Surrogate-model predictions

cubic yttrium hexaboride (110) deposited on tetragonal copper dialuminide (110) by ML-predicted r²SCAN+rVV10 => work of separation 1.98 J m⁻²
Pm-3m Ti3AlN(100) on C2/m Ni3Sn4(001) by ML-predicted r²SCAN+rVV10 => work of separation 3.09 J m⁻²
cubic TbMg(100) deposited on tetragonal thallium tetrafluoroaluminate (001) by ML-predicted r²SCAN+rVV10 (remark: this method failed a lab check: work of separation) => work of separation 1.53 J m⁻²
hexagonal copper(II) sulfide (0001) deposited on rhombohedral molybdenum disulfide (0001) by ML-predicted r²SCAN+rVV10 (remark: this method failed a lab check: work of separation) => work of separation 0.71 J m⁻²